{"formula": "Cd4HgSe4S", "sg": "Imm2, no. 44", "xc": "ML-r²SCAN and r²SCAN+rVV10", "electronic polarizability [Å³ per formula unit]": 43.8}